Estimates for ideal, clean interfaces

InOF(101)/LaYO3(001) / ML-r2SCAN+rVV10 / work of separation 2 J/m²
HfRu(111)/CoAl(110) / ML-r2SCAN+rVV10 / work of separation 4.3 J/m²
ThRh3(100)/Sr3As4(110) / ML-r2SCAN+rVV10 (remark: this method failed a lab check: work of separation) / work of separation 3.5 J/m²
Ba2Nb5O9(001)/LaYO3(100) / ML-r2SCAN+rVV10 (remark: this method failed a lab check: work of separation) / work of separation 1.2 J/m²
HfB12(111)/Ta2Si(112) / ML-r2SCAN+rVV10 / work of separation 5.6 J/m²
Co2AlSi2(11-20)/Sn(110) / ML-r2SCAN+rVV10 / work of separation 1.8 J/m²
NbRu(101)/Rb2HgO2(001) / ML-r2SCAN+rVV10 (remark: this method failed a lab check: work of separation) / work of separation 0.4 J/m²
Nb3Te(100)/La2Sn2O7(100) / ML-r2SCAN+rVV10 (remark: this method failed a lab check: work of separation) / work of separation 3.4 J/m²